orthorhombic BeGeN2 [Pna21], Be vacancy diffusion, ion charge: 2, path: the easiest by ML-HSE06 on a learned potential's paths → migration barrier 2.19 eV
Na3Li3Be10Zn2O15 [C2] by ML-r²SCAN+U → hole mass 3.5 m_e
orthorhombic BeInPO4 [Pna21], neutral vacancy on the In sublattice (VIn), In-rich conditions by ML-r²SCAN → formation energy 0.77 eV
rhombohedral Ga5Co12Ge10Bi3Te18As2 [R3], antisite Ge on the Ga sublattice (GeGa), in the growth environment that most promotes this defect by ML-r²SCAN+rVV10 with HSE06 band edges (remark: further charges may be stable) → formation energy with Fermi level in mid gap 0.40 eV
hexagonal Mg14TiBe [P-6m2] by ML-r²SCAN → predicted band gap 0.00 eV
cubic Fr4KTePd2Cl17 [Fm-3m] by ML-r²SCAN → electron effective mass 1.17 electron masses
junction between β-In0.5Al0.5GaO3 and β-Ga0.5Al1.5O3 grown on β-Al0.25In0.25Ga1.5O3(−201) by an ML model of a dielectric-dependent hybrid + SOC (remark: this method failed a lab check) → electron barrier from the first layer into the second 0.99 eV
orthorhombic KAl(CO3)(OH)2 [Cmcm] by ML-r²SCANh → electronic permittivity 2.28
orthorhombic PrCoO3 [Cmcm] by ML-r²SCAN+U (remark: without LO-TO splitting) → highest zone-center phonon 673 cm⁻¹
Sr3Al3Ge2AsO14 [P321], (10-10) surface, from the bulk band edges by ML-HSE06 → ionization energy 8.18 eV
double-layer Nb3TeCl7 by ML-r²SCAN+rVV10 (remark: this method failed a lab check) → work of separation 0.235 J/m²
Al0.9375Ga0.0625As/Al0.5Ga0.5As0.75Sb0.25 on GaAs(110) by ML-HSE06 + SOC (remark: this method failed a lab check) → electron barrier from the first layer into the second 0.10 eV
(211) cubic Nb6InF surface [Pm-3] by ML-r²SCAN → surface energy 1.97 J/m²
Hf0.38Al0.38Zr0.24O1.81 glass by ML-r²SCAN with HSE06's shift (remark: a learned potential made the glass; this method failed a lab check) → predicted Tauc gap 5.44 eV
(0001) hexagonal La(OH)3 surface [P63/m] by ML-r²SCAN+rVV10 → ionization energy 5.38 eV
BaGe5O11 [P21/c] by ML-r²SCANh → static dielectric constant 10.8
La0.5Bi0.5LuO3/KTaO3 on KNbO3(001) by an ML model of a dielectric-dependent hybrid + SOC (remark: this method failed a lab check) → electron barrier from the first layer into the second -1.27 eV
B2 TiRe (100)/orthorhombic InPO4 (011) Schottky contact by ML-r²SCAN+rVV10 with HSE06 band edges (remark: this method failed a lab check) → electron barrier 1.00 eV
a-Hf0.5Sc0.5O1.27N0.32 on a GaN substrate by ML-r²SCAN with hybrid band edges (remark: a learned potential made the glass; this method failed a lab check) → electron barrier 1.29 eV
orthorhombic Zr7Ir2Pd2 [Imm2] by ML-PBEsol → formation energy -0.61 eV per atom
junction between La0.5Bi0.5Sc0.5In0.5O3 and PbTi0.25Hf0.75O3 grown on PrScO3(001) by an ML model of a dielectric-dependent hybrid + SOC (remark: this method failed a lab check) → electron barrier from the first layer into the second -0.64 eV
Ge0.4Si0.08Te0.2Se0.32 glass by ML-r²SCAN+rVV10 (remark: a learned potential made the glass) → formation energy -0.08 eV/atom
W0.49Cu0.32Zn0.08N0.11 glass by ML-r²SCAN (remark: a learned potential made the glass; the modulus is about 15% above a fully relaxed glass's) → Young's modulus 160 GPa
Al0.75Ga0.25As/In0.5Ga0.5As0.625P0.375 on GaP(001) by ML-HSE06 + SOC (remark: this method failed a lab check) → hole barrier from the first layer into the second -0.40 eV